Estimated by a model fitted to DFT

We ran ML-predicted r2SCAN+rVV10 on a film of Cmcm TaB(001) on Fm-3m ScB12(111) and found that its separation work is 5.4 J/m².
We ran ML-predicted r2SCAN+rVV10 on C2/m Hf2Te(001) on P-3m1 ZrS2(0001) (remark: this method failed a lab check: work of separation) and found that its separation work is 0.81 J/m².
When a film of Fm-3m TaN(100) on P4/mbm Mo3B2(201) is calculated with ML-predicted r2SCAN+rVV10, the separation work is 3.36 J/m².
When a film of P4/mmm MnIr(101) on P-4m2 HgCdTe2(100) [zincblende (110)] is calculated with ML-predicted r2SCAN+rVV10 (remark: this method failed a lab check: work of separation), the separation work is 1.62 J/m².
When a film of F-43m NiMnSb(100) on Cmcm Y3Ge4(001) is calculated with ML-predicted r2SCAN+rVV10, the separation work is 2.59 J/m².
We ran ML-predicted r2SCAN+rVV10 on a film of I4/mcm TiSb2(101) on Cmcm TaB(010) and found that its separation work is 3.59 J/m².
We ran ML-predicted r2SCAN+rVV10 on a film of P-3m1 BaMg2Bi2(0001) on R-3m KPrS2(10-14) and found that its separation work is 0.66 J/m².
We ran ML-predicted r2SCAN+rVV10 on a film of Pm-3m ScAl3(111) on I4/mmm Ba2SnO4(001) (remark: this method failed a lab check: work of separation) and found that its separation work is 0.86 J/m².
We ran ML-predicted r2SCAN+rVV10 on Pm-3m YMg(110) on F-43m ZnS(110) (remark: this method failed a lab check: work of separation) and found that its separation work is 2.01 J/m².
We ran ML-predicted r2SCAN+rVV10 on a film of Im-3m Cs(111) on P6_3/mmc BN(0001) (remark: this method failed a lab check: work of separation) and found that its separation work is 0.23 J/m².
When Cmcm Zr3AlN(010) on Immm CsO(011) is calculated with ML-predicted r2SCAN+rVV10 (remark: this method failed a lab check: work of separation), the separation work is 0.32 J/m².
We ran ML-predicted r2SCAN+rVV10 on a film of Fm-3m LaMg3(100) on I4_1/a CaWO4(001) (remark: this method failed a lab check: work of separation) and found that its separation work is 1.05 J/m².
We ran ML-predicted r2SCAN+rVV10 on a film of Pm-3m CsPbF3(110) on P3_221 CaIr2P2(10-10) and found that its separation work is 0.95 J/m².
When a film of P6_3/mmc Mg(10-10) on Pmn2_1 Cu2CdSiS4(010) is calculated with ML-predicted r2SCAN+rVV10 (remark: this method failed a lab check: work of separation), the separation work is 0.67 J/m².
When Pnma SrCaGe(100) on P213 RuSi(100) is calculated with ML-predicted r2SCAN+rVV10, the separation work is 1.8 J/m².
We ran ML-predicted r2SCAN+rVV10 on a film of Pnma HfSi(110) on Fd-3m ZrMo2(100) and found that its separation work is 4.15 J/m².
When P4/nmm HfSiS(001) on Fm-3m NbN(100) is calculated with ML-predicted r2SCAN+rVV10, the separation work is 1.11 J/m².
When I4/mcm TlInSe2(100) on I41/a BaWO4(101) is calculated with ML-predicted r2SCAN+rVV10, the separation work is 0.21 J/m².
We ran ML-predicted r2SCAN+rVV10 on a film of Fd-3m LaNi2(111) on Pm-3m TbHg(110) and found that its separation work is 2.27 J/m².
When P21/c XeF3(11-1) on I4/mmm Ba2ZrO4(001) is calculated with ML-predicted r2SCAN+rVV10, the separation work is 0.95 J/m².
We ran ML-predicted r2SCAN+rVV10 on P-31c Ti3O(0001) on Pnma SrCaSi(100) (remark: this method failed a lab check: work of separation) and found that its separation work is 1.16 J/m².
We ran ML-predicted r2SCAN+rVV10 on a film of Fm-3m InTe(111) on P-3m1 Ag2F(01-11) and found that its separation work is 1.25 J/m².
We ran ML-predicted r2SCAN+rVV10 on a film of R-3m KDyS2(0001) on I4/mmm Ba2ZnN2(101) and found that its separation work is 0.99 J/m².
When Fd-3m Ge(110) on Pnma SrTa2O6(100) is calculated with ML-predicted r2SCAN+rVV10, the separation work is 0.99 J/m².